According to ML-r2SCAN with HSE06 band edges, the BaGe/InAlAs2 (110) interface (remark: this method failed a lab check) has a Schottky barrier Φn of 0.37 eV.
At the ML model of a dielectric-dependent hybrid + SOC level, a PbTiO3/K0.5Ag0.5TaO3 heterostructure, strained to LaAlO3 (001) (remark: this method failed a lab check) shows a VBM of PbTiO3 relative to K0.5Ag0.5TaO3 of 0.87 eV.
According to ML-HSE06 with spin-orbit coupling where it matters, averaged at 300 K, over all directions, BiScS3 (bismuth scandium sulfide) (#161) has an average hole effective mass (HSE06) of 0.88 mₑ.
According to ML-r2SCAN with HSE06 band edges, magnesium at the gallium position (Mg_Ga) in Ga4SiO8 (#12) (remark: further charges may be stable) has a (0/-1) charge transition level above the VBM of 1.36 eV.
According to an ML model of the study of adsorption in HSE06 (starting from r2SCAN's structures), the (010) facet of AgCd2InSe4 (silver cadmium indium selenide) (#8) has a HSE06 adsorption energy of CO of -0.28 eV.
According to ML-r2SCAN meta-GGA, the (10-1) surface of Hf3SnO8 (P2) has a surface energy of 1.67 J m⁻².
According to ML-r2SCAN meta-GGA, a neutral selenium-site vacancy (V_Se) in SiTeSe (#166) (μ_Se at the Se-rich limit) has an E_f of 1.57 eV.
According to ML-r2SCAN+rVV10, ZrO2-SrO-SiO2 glass (24 mol% SrO and 14 mol% SiO2, balance ZrO2) (remark: a learned potential made the glass) has a tensile modulus of 99 GPa.
At the ML-r2SCAN+rVV10 with HSE06 band edges level, rhombohedral ZnTiO3 (10-14) covered by orthorhombic ZrGe2 (010) (remark: this method failed a lab check) shows a Schottky barrier Φn of 0.79 eV.
According to ML-r2SCAN+rVV10, C24H44N2O4 (#2) has a shear modulus μ of 5.9 GPa.
At the ML-r2SCAN+rVV10 with HSE06 band edges level, P63/mmc RhTe(10-11) on P63/mmc MoSe2(0001) (remark: this method failed a lab check) shows a Schottky barrier Φn of 0.60 eV.
At the ML-r2SCAN meta-GGA level, a neutral O vacancy in Gd9Sn9As6Se2O13 (Pm) (O-rich) shows an E_f of 5.21 eV.
At the ML-r2SCAN with HSE06 band edges level, the Hf3Si2/4H-SiC (0001) interface (remark: this method failed a lab check) shows a Schottky barrier Φn of 0.94 eV.
At the ML-RPBE level, the (010) surface of Ti8GaOs3 (Cmmm) shows a RPBE-calculated nitrogen adsorption energy ΔE_N* of -2.59 eV.
According to ML-r2SCAN meta-GGA, the (001) facet of KHC5O4S2 (#14) has an ionization energy of 4.96 eV.
According to ML-r2SCAN and r2SCAN+rVV10, Al2As2Os3S7 (#12) has a static εr of 17.0.
At the ML-r2SCAN+rVV10 level, the (130) surface of NiIn2S4 (I-4) (from the bulk band edges) shows an ionization energy of 6.07 eV.
According to ML-r2SCAN+rVV10, Ag (001) on YF3 (111) (remark: this method failed a lab check) has a work of separation of 0.49 J m⁻².
According to ML-r2SCAN meta-GGA, the Zr6FeAl2/GaSb (001) interface has an interfacial energy γ of -0.08 J m⁻².
At the ML-r2SCAN+rVV10 level, the (100) facet of Ba5Bi2As (barium bismuth arsenide) (#15) shows a work function φ of 2.24 eV.
According to ML-r2SCAN meta-GGA, the (111) facet of CaGeO3 (#221) has an ionization energy of 6.39 eV.
According to ML-r2SCAN meta-GGA, Nb2O5-WO3-TiO2-ZrO2 glass (29 mol% Nb2O5, 24.5 mol% TiO2 and 15.5 mol% ZrO2, balance WO3) (remark: a learned potential made the glass) has a DC dielectric constant of 18.7.
At the ML-HSE06 on a learned potential's paths level, gold diffusion via vacancies in Na4Ni3AuF12 (sodium nickel gold fluoride) (#14) (ion charge: 2, path: the easiest) shows an E_mig of 1.41 eV.
At the ML-r2SCAN+rVV10 with HSE06 band edges level, I41/amd Sn(110) on R-3m CuGaO2(01-12) (remark: this method failed a lab check) shows a Schottky barrier Φn of 0.99 eV.
According to ML-r2SCAN+rVV10 with HSE06 band edges, Fe(110) on LiF(110) (rock salt structure) has a Schottky barrier Φn of 5.52 eV.
According to ML-r2SCAN+rVV10, single-layer PbI2/Pb (111) has a work of separation without relaxation of 0.25 J m⁻².
At the ML-DD-r2SCANH with spin-orbit coupling level, Sr2Ca3Si2N6 (#15) shows an estimated Eg of 3.79 eV.
At the ML-r2SCAN meta-GGA level, VHg3GeF14 (#12) shows an optical dielectric constant of 2.81.
At the ML-r2SCAN meta-GGA level, BaFe2SeS2 (#59) shows a mh of 4.3 mₑ.
At the ML-r2SCAN meta-GGA level, the (100) facet of Nb5AlH2N10 (#12) shows an ionization energy of 4.98 eV.
According to ML-r2SCAN meta-GGA, Ni and V on each other's sites in Ni-V-Ru compound NiV2Ru (#139) (charge: 0) has an antisite pair formation energy (nearby sites) of 0.56 eV.
According to ML-HSE06 hybrid DFT, Al4Si2N2O7 (P21) has an estimated Eg of 5.72 eV.